KLi$_{6}$TaO$_{6}$ (R$\bar{3}$m, #166), (11$\bar{2}$3) slab, from the bulk band edges by ML-DFT-r2SCAN => valence band maximum below the vacuum level 4.6 eV